Surrogate-model predictions

surrogate HSE06 gives the nearest-neighbour pair of substitutional Ga on the Ti site and Be at an interstitial site in tetragonal SrTiO3 (space group I4/mcm) a stabilization energy of the pair in Ga_Ti(0) + Be_i(+2) → Ga_Ti–Be_i(+2) of 0.21 eV.
surrogate HSE06 predicts that Ag on Zr's site next to interstitial F in monoclinic ZrO2 has a neutral binding energy of 1.37 eV.
surrogate HSE06 predicts that substitutional N on the Ge sublattice beside substitutional Be on the Ge sublattice in germanium has a binding energy (positive if they attract) (Fermi level at mid-gap) of 0.96 eV.
ML-predicted HSE06 gives the Zn_Ga-Zr_Ga pair in cubic GaAs a binding energy, neutral complex from neutral partners of 1.67 eV.
ML-HSE06 predicts that a Ba_Al substitution next to interstitial H in sapphire (Al2O3) has a binding energy of the complex formed via Ba_Al(0) + H_i(+1) → Ba_Al–H_i(+1) of 0.8 eV.
surrogate HSE06 predicts that substitutional S on the O sublattice next to a Mn atom at an interstitial site in Hf0.5Zr0.5O2 in hafnia's polar orthorhombic form, with Hf and Zr in alternate (001) planes has a E_B (neutral) of 0.38 eV.
ML-estimated HSE06 gives a nearest-neighbor pair of Sr in place of one Ga atom and C substituting for N in wurtzite GaN an energy lowering upon pairing, C_N(+3) + Sr_Ga(+1) → C_N–Sr_Ga(+4) of 3.05 eV.
ML-predicted HSE06 predicts that a nearest-neighbor pair of a tellurium atom occupying an oxygen site and a Ga_Si substitution in α-quartz SiO2 has an energy gain upon Ga_Si(-1) + Te_O(0) → Ga_Si–Te_O(-1) of 0.63 eV.
estimated HSE06 gives the first-neighbour pair formed by Ta on the Al sublattice and the Hf-on-Al substitution in wurtzite AlN (space group P63mc) a binding energy (positive if they attract) (Hf_Al(+1) + Ta_Al(+1) → Hf_Al–Ta_Al(+2)) of -0.19 eV.
estimated HSE06 gives a complex of Zn at an In site and a vacancy on the In site in bixbyite In2O3 a binding energy (positive if they attract) (Zn_In(-1) + v_In(+1) → Zn_In–v_In(0)) of 1.27 eV.
ML-HSE06 predicts that Li on Si's site next to interstitial C in β-Si3N4 has a binding energy of the 0 complex of 4.06 eV.
ML-HSE06 gives the Y_B-Ni_i complex in cubic BN a binding energy of the 0 complex of 0.82 eV.
ML-HSE06 gives a nearest-neighbor pair of substitutional Si on the Y sublattice and P in place of one O atom in bixbyite Y2O3 a binding energy (positive if they attract) (P_O(+5) + Si_Y(+1) → P_O–Si_Y(+6)) of 1.63 eV.
estimated HSE06 gives Ge on C's site next to interstitial Ni in 4H-SiC (space group P63mc) a complex binding energy for total charge 0 of 0.27 eV.
ML-predicted HSE06 predicts that interstitial K directly beside a single Li interstitial in HfO2 (space group Pca21) has a pair binding energy for a Fermi level at mid-gap of -0.01 eV.
ML-predicted HSE06 predicts that an aluminum atom occupying a magnesium site paired with a Ge_Mg substitution in MgO (space group Fm-3m) has an energy released by the reaction Al_Mg(+1) + Ge_Mg(-2) + 2 e⁻ → Al_Mg–Ge_Mg(-3) of 1.24 eV.
estimated HSE06 predicts that one P atom in place of a host Zn atom as a nearest neighbour of Li on the Zn sublattice in sphalerite ZnSe has a defect-pair binding energy for Li_Zn(-1) + P_Zn(-1) → Li_Zn–P_Zn(-2) of -0.19 eV.
ML-estimated HSE06 predicts that Sn occupying one Si site adjacent to Be substituting for Si in zircon-type HfSiO4 has a binding energy with the Fermi level at the valence band's top of 0.25 eV.
surrogate HSE06 predicts that the Cu_i defect and substitutional As on the C site side by side in diamond has a binding energy (positive if they attract) (As_C(+1) + Cu_i(+1) → As_C–Cu_i(+2)) of -1.3 eV.
surrogate HSE06 predicts that a Ga atom occupying a Zn site next to Sb substituting for Zn in wurtzite ZnO (space group P63mc) has an energy gain upon Ga_Zn(+1) + Sb_Zn(+2) → Ga_Zn–Sb_Zn(+3) of -0.86 eV.
ML-HSE06 predicts that a complex of Na substituting for Al and the Al vacancy at nearest-neighbour separation in B3 AlAs has a Fermi-level-dependent binding energy at the conduction band's bottom of -1.53 eV.
ML-HSE06 gives the nearest-neighbour configuration of an extra F atom between lattice sites and one Re atom in place of a host Ca atom in fluorite CaF2 a binding energy of the complex formed via Re_Ca(-2) + F_i(-1) → Re_Ca–F_i(-3) of -0.61 eV.
ML-estimated HSE06 predicts that the S_P-Y_Ga pair in zinc-blende GaP has a binding energy with pair and constituents neutral of 0.24 eV.
ML-predicted HSE06 gives a nearest-neighbor pair of Zn substituting for Ga and a Br_O substitution in β-Ga2O3 (space group C2/m) a binding energy of the +1 complex of 0.54 eV.